Properties predicted by machine learning for known or invented materials:

Q: What does ML-r2SCAN+rVV10 give for amorphous HfC (atomic ratio Hf:C = 48:52, ρ = 2.208 g/cm³) (remark: a learned potential made the glass)?
A: The formation energy is -0.60 eV/atom.

Task: estimate the ML-r2SCAN result for a (11-23)-oriented surface of MgCaLi8As4 (R-3m).
Answer: surface energy 0.60 J/m2

Task: estimate the ML-r2SCAN result for the (100) surface of CaAgF3 (Pnma) (from the bulk band edges).
Answer: ionization energy 6.34 eV

Task: estimate the ML-r2SCAN result for the interchange of one B atom and one Si atom in Ca3Si9B36Cu (R3m) (charge: 0).
Answer: energy to exchange two nearby atoms 1.52 eV

Q: What does an ML model of a dielectric-dependent hybrid + spin-orbit coupling give for the β-Al0.25In0.25Ga1.5O3/β-(AlxGa1−x)2O3 (x = 0.375) interface grown on β-Al0.25Ga1.75O3(010) (remark: this method failed a lab check)?
A: The electron barrier from the first layer into the second is 0.81 eV.

Q: What does ML-r2SCAN+rVV10 give for amorphous Hf87Y9Ta4 oxynitride with 22% N (remark: a learned potential made the glass)?
A: The density is 9.36 g/cm³.

Task: estimate the ML-r2SCAN result for thallium antimonide (P6_3mc).
Answer: phonon-limited resistivity at 300 K 71 μΩ cm

Q: What does ML-r2SCAN+rVV10 give for La2SiTe (I41/amd)?
A: The estimated band gap is 0.00 eV.